Approximate values from a learned model for possibly hypothetical materials (not calculations):

With ML-r²SCAN+rVV10, we obtain for a-Ta$_{0.6}$K$_{0.22}$B$_{0.1}$Ca$_{0.08}$O$_{1.84}$ (remark: a learned potential made the glass) a formation energy of -2.9 eV atom⁻¹. Calculations on a-Si$_{0.63}$B$_{0.29}$Na$_{0.08}$O$_{1.735}$ with ML-r²SCAN+rVV10 (remark: a learned potential made the glass) yield a formation energy of -2.8 eV atom⁻¹. With ML-r²SCAN+rVV10, we obtain for a-Ge$_{33}$Na$_6$Se$_8$Te$_{53}$ (remark: a learned potential made the glass) a formation energy of 0.0 eV atom⁻¹. With ML-r²SCAN+rVV10, we obtain for amorphous Si69La16Zr15 oxynitride with 29% N (remark: a learned potential made the glass) a formation energy of -2.6 eV atom⁻¹. With ML-r²SCAN+rVV10, we obtain for a-La$_{0.48}$Al$_{0.28}$Y$_{0.24}$O$_{1.5}$ (remark: a learned potential made the glass) a formation energy of -3.6 eV atom⁻¹. With ML-r²SCAN+rVV10, we obtain for a-Ag$_{29}$Se$_{71}$ (remark: a learned potential made the glass) a formation energy of 0.0 eV atom⁻¹. With ML-r²SCAN, we obtain for amorphous Co79C11B6P4 (remark: a learned potential made the glass) a formation energy of 0.1 eV atom⁻¹. Calculations on a-Ta$_{0.69}$La$_{0.31}$O$_x$N$_y$ (N/(N+O) = 0.6) with ML-r²SCAN+rVV10 (remark: a learned potential made the glass) yield a formation energy of -2.2 eV atom⁻¹.